Surrogate-model predictions

- wurtzite GaN in P63mc, one Na atom in an interstitial position and substitutional Fe on the Ga site on neighbouring sites: surrogate HSE06 energy lowering upon pairing, Fe_Ga(-1) + Na_i(+1) → Fe_Ga–Na_i(0) 0.79 eV
- monoclinic gallium sesquioxide, complex formed by a La substitutional on Ga and vanadium at an interstitial site: ML-HSE06 (remark: shallow levels aren't counted) E(2+/3+) - E_VBM 1.92 eV
- baddeleyite-type HfO2, Na atom occupying a Hf site paired with a S atom occupying an O site: surrogate HSE06 binding energy of the +1 complex 4.21 eV
- 4H-SiC, Au on Si's site next to a vacancy of C: estimated HSE06 (remark: shallow levels aren't counted) ε(-1/-2) referenced to the valence band edge 2.7 eV
- diamond-cubic Ge in Fd-3m, S occupying one Ge site in the first coordination shell of the Ti-on-Ge substitution: ML-estimated HSE06 (remark: shallow levels aren't counted) (+2/+1) level measured from the valence band maximum 0.2 eV
- α-Al2O3, Cl substituting for O paired with interstitial Na: ML-estimated HSE06 energy gain upon Cl_O(+1) + Na_i(-1) → Cl_O–Na_i(0) 1.34 eV
- monoclinic ZrO2, Se_O-F_i pair: surrogate HSE06 binding energy associated with Se_O(+3) + F_i(0) → Se_O–F_i(+3) 2.09 eV
- InGaZnO4 in P2/m, Sn at a site normally held by Zn next to the Hf_In substitutional defect, an ordered alloy: surrogate HSE06 binding energy (positive if they attract) (Fermi level at mid-gap) -0.42 eV
- In0.5Ga0.5As, with In and Ga in alternate (001) planes (the real alloy is mostly random), Be_In-Si_Ga complex: surrogate HSE06 charge-neutral pair binding energy 0.87 eV
- anatase TiO2, La_Ti-Cr_i complex: surrogate HSE06 binding energy (positive if they attract) (Fermi level at the host's own trapped hole's level) -0.33 eV
- SiGe, ordered as zinc blende (the real alloy is random), vacancy of Ge next to interstitial C: surrogate HSE06 energy gain upon v_Ge(-1) + C_i(0) → v_Ge–C_i(-1) 3.08 eV
- cubic Sc2O3, N_O-Zn_Sc pair: estimated HSE06 binding energy of the +4 complex 1.72 eV
- Si, Pt(Si) diffusing via V(Si) [+1], diamond-cubic: ML-r2SCAN diffusion barrier 1.41 eV
- Hf0.5Zr0.5O2 in hafnia's polar orthorhombic form, with Hf and Zr in alternate (001) planes, substitutional phosphorus on the hafnium sublattice beside substitutional germanium on the zirconium sublattice: ML-estimated HSE06 binding energy (positive if they attract) (Ge_Zr(-2) + P_Hf(-1) → Ge_Zr–P_Hf(-3)) 0.34 eV
- bixbyite In2O3, nearest-neighbour configuration of an extra F atom between lattice sites and one O atom in place of a host In atom: ML-HSE06 binding energy (positive if they attract) (between neutral defects) 2.48 eV
- zinc-blende InP in F-43m, S_P-Mn_i pair: ML-predicted HSE06 E_B (neutral) 0.07 eV
- ZrSiO4 in I41/amd, Hf_int(+4), zircon-type: ML-predicted HSE06 hopping barrier for long-range diffusion 1.08 eV
- 2H-MoS2 in P63/mmc, nearest-neighbour pair of the Mn_Mo substitutional defect and the La_Mo substitutional defect: ML-predicted HSE06 binding energy when E_F lies at mid-gap 0.31 eV
- AlN in P63mc, S migration by the vacancy mechanism, wurtzite, on N's site, paired with a vacancy of N, charge 0: ML-predicted r2SCAN energy barrier for diffusion (excluding formation) 5.16 eV
- hexagonal La2O3, nearest-neighbour pair of the Ga_La substitutional defect and the Cl_i defect: estimated HSE06 complex binding energy, Ga_La(0) + Cl_i(+1) → Ga_La–Cl_i(+1) 0.64 eV
- 3C-GaP, K interstitial paired with Ta on the Ga sublattice at nearest-neighbour distance: ML-HSE06 binding energy (positive if they attract) (Fermi level at mid-gap) 0.08 eV
- GaAs, vacancy-assisted Si on As sites (with V_As) [0], zinc-blende: estimated r2SCAN hopping barrier for long-range diffusion 2.63 eV
- ZnSe, Zn-site Si with an adjacent Zn vacancy, q = 0, zinc-blende: ML-predicted r2SCAN migration energy 1.9 eV
- α-quartz SiO2, Sc_Si-Zr_Si pair: ML-HSE06 binding energy with pair and constituents neutral 0.32 eV
- rutile SnO2, Si_Sn-Y_Sn complex: ML-HSE06 (remark: shallow levels aren't counted) transition level above valence band (+1/0) 0.57 eV
- C in Fd-3m, Mg-on-C substitution in the first coordination shell of one Mn atom in an interstitial position: ML-estimated HSE06 binding energy for Mg_C(-2) + Mn_i(+1) → Mg_C–Mn_i(-1) 4.02 eV
- orthorhombic Si2N2O, Sr occupying one Si site adjacent to substitutional Te on the O site: estimated HSE06 (remark: shallow levels aren't counted) transition level above valence band (-1/-2) 3.74 eV
- 2H-WS2 in P63/mmc, C on S's site next to interstitial Li: ML-predicted HSE06 (remark: shallow levels aren't counted) thermodynamic 0/-1 level above the valence band 0.47 eV
- litharge-type SnO, interstitial Be and a vacancy on the O sublattice on neighbouring sites: surrogate HSE06 binding energy (positive if they attract) (v_O(0) + Be_i(+2) → v_O–Be_i(+2)) 0.96 eV